Properties predicted by machine learning

| crystal | symmetry | method | result |
|---|---|---|---|
| Fd-3m SrPd2(100) on I4/mmm Y2BiO2(001), fit 3 | - | ML-r2SCAN+rVV10 | CPD -0.79 eV |
| In3Si2Ge2Bi3Pt10 | Pmmn | ML-r2SCAN | ρλ product along the best axis 12.7 ×10⁻¹⁶ Ω m² |
| cubic Y4AsTe3 | Pm-3m | ML-r2SCAN+rVV10 | ε_2 at 2 eV excluding the intraband (Drude) term 2.18 |
| orthorhombic BaCr2Cu3 | Cmcm | ML-r2SCAN | N(E_F) 0.443 per eV per atom |